ML estimates (not calculations):

We ran ML-r²SCAN+U on NaSr3FeCo2O9 [No. 1] (remark: without LO-TO splitting) and found that its highest-frequency Γ mode without LO–TO splitting is 676 cm⁻¹.
When a neutral O vacancy in BaTaO3 [Pm-3m] (O-rich) is calculated with ML-r²SCAN, the ΔE_f is 6.91 eV.
We ran ML-r²SCAN on Sc3MnC3 [No. 63] and found that its formation energy from the elements is -0.52 eV per atom.
When TiSO4 [No. 8] is calculated with ML-r²SCAN (remark: without LO-TO splitting), the highest-frequency Γ mode without LO–TO splitting is 1068 cm⁻¹.